Machine-learning estimates, not calculations

Q: What does ML-r²SCAN give for Pt migration by the interstitial mechanism in GeO2 (P42/mnm) (rutile, charge +2)?
A: The migration barrier is 1.27 eV.

Q: What does ML-predicted HSE06 give for the In_Al-N_i complex in θ-Al2O3 (C2/m, #12)?
A: The binding energy of the complex ((In_Al–N_i)′ from In_Al× + N_i′, energy released on pairing) is 0.08 eV.

Q: What does ML-HSE06 give for the As_Zn-S_Te complex in zinc-blende ZnTe?
A: The binding energy of the complex ((As_Zn–S_Te)′ from As_Zn′ + S_Te×, energy released on pairing) is 0.45 eV.

Q: What does surrogate HSE06 give for the C_Hf-Cr_i complex in orthorhombic HfO2 (Pca21, #29) (remark: shallow levels aren't counted)?
A: The (+5/+4) transition level below the conduction band is 5.84 eV.

Q: What does ML-predicted HSE06 give for the I_O-P_O complex in B4 ZnO (remark: shallow levels aren't counted)?
A: The (+1/0) donor level above the valence band is 1.29 eV.

Q: What does ML-predicted HSE06 give for the Fe_Si-V_N complex in β-Si3N4 (remark: shallow levels aren't counted)?
A: The (+2/+1) double donor level above the valence band is 0.81 eV.

Task: estimate the estimated r²SCAN result for K migration by the vacancy mechanism in SiC (P63mc) (4H, on Si's site, paired with a vacancy of Si, charge +1).
Answer: migration barrier 4.82 eV

Task: estimate the ML-predicted HSE06 result for the B_Si-N_i complex in diamond cubic Si (Fd-3m, #227).
Answer: binding energy of the complex ((B_Si–N_i)× from B_Si′ + N_i•, energy released on pairing) 1.24 eV

Task: estimate the surrogate HSE06 result for the B_Mo-C_S complex in 2H-MoS2.
Answer: binding energy of the complex ((B_Mo–C_S)× from B_Mo× + C_S×, energy released on pairing) 1.04 eV

Task: estimate the ML-predicted HSE06 result for the Li_Si-V_O complex in alpha-quartz SiO2 (P3221, #154) (remark: shallow levels aren't counted).
Answer: (+2/+1) double donor level above the valence band 0.13 eV

Task: estimate the estimated HSE06 result for the As_O-C_O complex in hexagonal La2O3 (P-3m1, #164).
Answer: binding energy of the complex (Fermi energy at the conduction band edge, energy released on pairing) 0 eV

Task: estimate the estimated HSE06 result for the B_In-B_In complex in bixbyite In2O3 (Ia-3, #206).
Answer: binding energy of the complex (Fermi level at the host's own trapped hole's level, energy released on pairing) 0.56 eV

Q: What does estimated HSE06 give for Ga on La's site next to Hf on La's site in rhombohedral LaAlO3 (R-3c)?
A: The binding energy of the complex (Fermi energy at mid-gap, energy released on pairing) is 0.27 eV.

Q: What does surrogate HSE06 give for the Si_O-W_Y complex in bixbyite Y2O3?
A: The binding energy of the complex ((Si_O–W_Y)′′′ from Si_O′′ + W_Y′, energy released on pairing) is 1.49 eV.

Task: estimate the ML-estimated r²SCAN result for Ga migration by the interstitial mechanism in SnO2 (P42/mnm) (rutile, charge +1).
Answer: migration barrier 0.7 eV

Q: What does ML-predicted HSE06 give for a substitutional yttrium impurity at the silicon site neighboring vanadium at an interstitial site in orthorhombic Si2N2O (Cmc21, #36) (remark: shallow levels aren't counted)?
A: The (-1/-2) double acceptor level above the valence band is 6.06 eV.